Approximate values: calculated results with some random noise added.

Density functional theory with approximate HSE06 puts the transition level above valence band (0/-1) for S on C's site next to interstitial O in 4H-SiC (P63mc) (remark: at or just beyond a band edge in HSE06) at 3.1 eV.
For reference, the approximate HSE06 transition level above valence band (-1/-2) for B vacancy in BN (F-43m) is 2.54 eV.
Within approximate HSE06, the transition level above valence band (+1/0) for a pair made of a Zn-site vacancy and a Cl atom occupying a Te lattice site in zinc telluride comes to -0.58 eV.
We report the approximate r²SCAN transition level above valence band (0/-1) for a pair made of a N-site vacancy and a B atom occupying an Al lattice site in aluminum nitride (remark: B_Al–v_N can rearrange into a lower defect) as about 3.70 eV.
Density functional theory with approximate r²SCAN puts the transition level above valence band (+1/0) for a pair made of a P atom occupying a Si lattice site and a B atom occupying a Si lattice site in hafnon (hafnium silicate) at about 0.07 eV.
When a pair made of a Zn atom occupying an Al lattice site and a N atom occupying an O lattice site in alpha-aluminum oxide is treated with approximate PBE0, the transition level above valence band (0/-1) is 2.1 eV.
Based on approximate HSE06, the transition level above valence band (0/-3) for a pair made of a Ga-site vacancy and a Zn atom occupying a Ga lattice site in beta-gallium(III) oxide (C2/m) (remark: Zn_Ga–v_Ga(-3) may not be converged; Zn_Ga–v_Ga can rearrange into a lower defect) is estimated at about 1.9 eV.
Approximate HSE06 | a pair made of an O-site vacancy and a N atom occupying an O lattice site in tetragonal tin monoxide | transition level above valence band (+1/-1) | about -0.02 eV
Next is a pair made of a Sr atom occupying a La lattice site and a Hf atom occupying an Al lattice site in rhombohedral LAO, where approximate HSE06 puts the transition level above valence band (+1/0) at -0.5 eV.
With exchange and correlation described by approximate HSE06, the transition level above valence band (+2/+1) for a pair made of a Ge atom occupying a Zr lattice site and a Ga atom occupying a Zr lattice site in monoclinic zirconium dioxide (P2$_{1}$/c) (remark: the host may rearrange around Ga_Zr–Ge_Zr(+1); the host may rearrange around Ga_Zr–Ge_Zr(+2)) is 0.0 eV.
Approximate r²SCAN puts the transition level above valence band (0/-2) for N on O's site next to Sc on Hf's site in HfO2 (Pca21) at about 1.09 eV.
When a pair made of a Sr atom occupying a Zr lattice site and a F atom occupying an O lattice site in monoclinic zirconium dioxide (P2$_{1}$/c) (remark: the host may rearrange around F_O–Sr_Zr(+2); the host may rearrange around F_O–Sr_Zr(+1)) is treated with approximate PBE0, the transition level above valence band (+2/+1) is 1.5 eV.
At the approximate r²SCAN level, the transition level above valence band (-1/-3) for a pair made of an interstitial F atom and a Be atom occupying a Si lattice site in 4H-silicon carbide (remark: Be_Si–F_i can rearrange into a lower defect) is 2.09 eV.
With the approximate HSE06 functional, the transition level above valence band (+2/+1) for a pair made of a P atom occupying a C lattice site and a Mg atom occupying a Si lattice site in 4H-silicon carbide (P6$_{3}$mc) works out to -0.02 eV.
